Mg₂Eu(AsO₄)₂ (space group R3̄m) was studied in ML-HSE06 hybrid DFT, where its estimated bandgap energy equals 1.87 eV.

Diffusion of interstitial Rh in intermetallic Ba₃Zn₂Rh (space group C2/m) (path: the easiest) was studied in ML-r²SCAN on a learned potential's paths, where its E_m equals 0.69 eV.